Estimated by a model fitted to DFT

{"formula": "cubic copper niobium selenide (100) deposited on tetragonal thorium oxysulfide (001)", "xc": "ML-r2SCAN+rVV10", "work of separation [J/m^2]": 0.8}
{"formula": "B2 NdCd(111) deposited on hexagonal hafnium diboride (0001)", "xc": "ML-r2SCAN+rVV10", "work of separation [J/m^2]": 4.1}
{"formula": "α-Al(110) deposited on monoclinic SrBi2O4(100)", "xc": "ML-r2SCAN+rVV10", "remark": "this method failed a lab check: work of separation", "work of separation [J/m^2]": 0.6}
{"formula": "cubic LaZn(110) deposited on monoclinic zinc metasilicate (100)", "xc": "ML-r2SCAN+rVV10", "remark": "this method failed a lab check: work of separation", "work of separation [J/m^2]": 2.7}
{"formula": "P-3m1 SiTe2(10-10) on P-6m2 ZrTe(11-20)", "xc": "ML-r2SCAN+rVV10", "work of separation [J/m^2]": 1.6}
{"formula": "CrB-type nickel monoboride (010) deposited on cubic LaMg(110)", "xc": "ML-r2SCAN+rVV10", "work of separation [J/m^2]": 2.7}
{"formula": "Ga(010) on SiO2(001) (α-cristobalite structure)", "xc": "ML-r2SCAN+rVV10", "remark": "this method failed a lab check: a work of adhesion's change between two substrates", "work of separation [J/m^2]": 1.6}
{"formula": "Im-3m W(100) on P4/nmm SrHBr(001)", "xc": "ML-r2SCAN+rVV10", "remark": "this method failed a lab check: work of separation", "work of separation [J/m^2]": 0.7}
{"formula": "P6/mmm FeSn(10-10) on I4/mcm CsN3(101)", "xc": "ML-r2SCAN+rVV10", "remark": "this method failed a lab check: work of separation", "work of separation [J/m^2]": 0.5}
{"formula": "face-centered cubic rhodium(111) deposited on cubic cadmium telluride (100)", "xc": "ML-r2SCAN+rVV10", "remark": "this method failed a lab check: work of separation", "work of separation [J/m^2]": 1.9}
{"formula": "orthorhombic nickel germanide (101) deposited on orthorhombic calcium titanate (100)", "xc": "ML-r2SCAN+rVV10", "remark": "this method failed a lab check: work of separation", "work of separation [J/m^2]": 1.1}
{"formula": "hexagonal titanium(10-10) deposited on tetragonal Zr5Te4(110)", "xc": "ML-r2SCAN+rVV10", "work of separation [J/m^2]": 2.3}
{"formula": "cubic Pd13Te3(111) deposited on tetragonal iron trigallide (111)", "xc": "ML-r2SCAN+rVV10", "remark": "this method failed a lab check: work of separation", "work of separation [J/m^2]": 3.6}
{"formula": "cubic hafnium dodecaboride (110) deposited on tetragonal FeNi(001)", "xc": "ML-r2SCAN+rVV10", "work of separation [J/m^2]": 5.8}
{"formula": "CsCl-type YAg(110) deposited on orthorhombic BaPd(010)", "xc": "ML-r2SCAN+rVV10", "work of separation [J/m^2]": 1.1}
{"formula": "monoclinic Nb2Se3(10-1) deposited on tetragonal InGaP2(112) [zincblende (110)]", "xc": "ML-r2SCAN+rVV10", "remark": "this method failed a lab check: work of separation", "work of separation [J/m^2]": 0.4}
{"formula": "P42/mnm RuO2(110) on I-4m2 KGa3(112)", "xc": "ML-r2SCAN+rVV10", "remark": "this method failed a lab check: work of separation", "work of separation [J/m^2]": 2.1}
{"formula": "P-6m2 TaN(11-20) on Pm-3m Ni3Si(111)", "xc": "ML-r2SCAN+rVV10", "work of separation [J/m^2]": 3.9}
{"formula": "body-centered cubic potassium(110) deposited on B2 TmTl(110)", "xc": "ML-r2SCAN+rVV10", "work of separation [J/m^2]": 0.8}
{"formula": "C2/m Nb2Se(100) on Fm-3m NbC(100)", "xc": "ML-r2SCAN+rVV10", "work of separation [J/m^2]": 2.2}
{"formula": "cubic TaIr3(111) deposited on hexagonal potassium phosphide (0001)", "xc": "ML-r2SCAN+rVV10", "remark": "this method failed a lab check: work of separation", "work of separation [J/m^2]": 1.1}
{"formula": "chalcopyrite CaGeN2(100) deposited on cubic yttrium nitride (100)", "xc": "ML-r2SCAN+rVV10", "work of separation [J/m^2]": 1.4}
{"formula": "strontium(111) coating on B-terminated tantalum diboride (0001)", "xc": "ML-r2SCAN+rVV10", "remark": "this method has passed no lab check, and failed one on pairs that react", "work of separation [J/m^2]": 2.6}
{"formula": "hexagonal Pt2Ge(10-10) deposited on hexagonal yttrium disilicide (11-20)", "xc": "ML-r2SCAN+rVV10", "work of separation [J/m^2]": 2.7}